Estimates from a network trained on simulations for materials that may not exist

Task: estimate the ML-r2SCAN with hybrid band edges result for a film of a-Sc$_{0.8}$Ti$_{0.2}$O$_{1.6}$ on 4H-SiC (remark: a learned potential made the glass; this method failed a lab check).
Answer: conduction band discontinuity ΔE$_c$ (positive if higher in Sc$_{0.8}$Ti$_{0.2}$O$_{1.6}$) 0.18 eV

Q: What does ML-r2SCAN give for rhombohedral Al$_{15}$V$_3$In$_3$Au$_{17}$ intermetallic (space group R3m, No. 160)?
A: The estimated band gap is 0.00 eV.

Task: estimate the ML-r2SCAN result for the interface between crystalline AlGaC$_2$ and a-HfSiO$_4$, interfacial oxygen 2 nm⁻² (remark: a learned potential made the glass; this method failed a lab check).
Answer: EWF 4.03 eV

Task: estimate the ML-r2SCAN+U result for orthorhombic InCoCl$_3$·2H$_2$O (space group Pcca, No. 54) (remark: without LO-TO splitting).
Answer: highest optical phonon frequency at Γ 3775 cm^-1

Task: estimate the ML-r2SCAN+rVV10 result for the (103) surface of orthorhombic Ag$_2$NTeS$_2$ (space group Imm2, No. 44).
Answer: surface formation energy 0.33 J m⁻²

Q: What does ML-r2SCAN give for SiO$_2$/HfO$_2$ (amorphous, oxide dipole layer with Ba/Sr = 75/25) (remark: a learned potential made the glass; this method failed a lab check; the HfO2 is largely crystalline)?
A: The ΔV$_{th}$ is -1.325 V.

Task: estimate the ML-r2SCAN+rVV10 result for a dilute Mo solute in Sb (space group R-3m).
Answer: ΔH$_{sol}$ (elemental solute reference) 2.26 eV

Task: estimate the ML-r2SCAN result for Ru at infinite dilution in cubic Ti (titanium) (space group I-43m, No. 217).
Answer: ΔH$_{sol}$ (elemental solute reference) -0.83 eV

Task: estimate the ML-r2SCAN result for Sn in the Ru matrix (T = 800 K).
Answer: GB segregation free energy -0.69 eV

Q: What does ML-r2SCAN+rVV10 with HSE06 band edges give for rhodium (001) in contact with indium tantalate (010)?
A: The n-SBH is 2.00 eV.

Q: What does ML-r2SCAN+rVV10 give for In–Si–Te–S glass (8 at.% In, 19 at.% Si, 61 at.% Te and 12 at.% S) (remark: a learned potential made the glass)?
A: The energy of formation is -0.14 eV per atom.

Task: estimate the ML-r2SCAN+rVV10 with HSE06 band edges result for zinc ferrite (100) [Fd-3m] grown on cesium chloride (100) [Pm-3m].
Answer: valence band discontinuity ΔE$_v$ (positive if higher in ZnFe$_2$O$_4$) 0.71 eV

Q: What does ML-HSE06 + spin-orbit coupling give for the junction between In$_{0.5}$Ga$_{0.5}$Sb and In$_{0.25}$Ga$_{0.75}$Sb on a (001) InP substrate (remark: this method failed a lab check)?
A: The valence band discontinuity ΔE$_v$ (positive if higher in In$_{0.5}$Ga$_{0.5}$Sb) is 0.08 eV.

Q: What does ML-r2SCAN+rVV10 give for the (010) surface of SeN18O (space group Cc)?
A: The ionization energy is 7.34 eV.

Task: estimate the ML-r2SCAN result for orthorhombic zirconium iron cobalt nitride (Zr$_{46}$Fe$_2$Co$_3$N$_{26}$) (space group Pmc2$_1$, No. 26).
Answer: α$_V$/3 at 300 K 6.7 ×10⁻⁶ K⁻¹

Task: estimate the ML-r2SCAN+rVV10 result for single-layer titanium trisulfide supported on titanium carbide (100).
Answer: unrelaxed work of separation W$_{sep}$ 0.50 J m⁻²

Task: estimate the ML-r2SCAN+rVV10 result for AgGaIBr3 (space group P1).
Answer: electron effective mass 0.41 m0

Q: What does ML-r2SCAN give for the (001) surface of monoclinic Ag$_3$ScGeO$_5$ (space group P2/c, No. 13)?
A: The ionization energy is 4.99 eV.

Q: What does ML-GW (G0W0@r2SCAN) give for rhombohedral As$_4$S$_3$ (tetraarsenic trisulfide) (space group R3m, No. 160)?
A: The estimated band gap is 3.24 eV.

Q: What does ML-r2SCAN+U give for Na4NiRuO6 (space group C2)?
A: The electron effective mass is 10.1 m0.

Q: What does ML-r2SCAN+rVV10 with HSE06 band edges give for monolayer GeS on Y(0001) (remark: this method failed a lab check)?
A: The n-SBH is 1.15 eV.

Task: estimate the ML-DD-RSH-CAM result for a silicon-on-aluminum substitution in tetragonal ordered Ga$_{0.5}$Al$_{0.5}$Sb (space group P-4m2, No. 115) (remark: further charges may be stable).
Answer: E(+/0) - E$_{VBM}$ 1.18 eV

Task: estimate the ML-r2SCAN result for hexagonal GdSi$_5$Ag$_2$Ir$_2$ (space group P6mm, No. 183).
Answer: bulk modulus K 142 GPa

Task: estimate the ML-r2SCAN result for AlBiPO$_x$ glass (Al:Bi:P = 47:27:26) (remark: a learned potential made the glass).
Answer: total dielectric constant (electronic + ionic) 10.6